Estimated by a model fitted to DFT

estimated HSE06 run on silicon, nearest-neighbour configuration of the Si monovacancy and a single Fe interstitial finished: binding energy of the neutral pair = 2.13 eV
ML-HSE06 run on monoclinic HfO2, Li atom occupying a Hf site next to a F interstitial finished: binding energy of the neutral pair = 0.63 eV